Estimated by a model fitted to DFT

ML-HSE06 predicts that Lu at a site normally held by Al next to Ag on the Al sublattice in zinc-blende AlAs has a binding energy (positive if they attract) (Ag_Al(-1) + Lu_Al(0) → Ag_Al–Lu_Al(-1)) of 0.1 eV.

ML-predicted HSE06 predicts that the Be_i defect adjacent to a vacancy on the Ga sublattice in wurtzite GaN has an energy gain upon v_Ga(-2) + Be_i(+2) → v_Ga–Be_i(0) of 4.72 eV.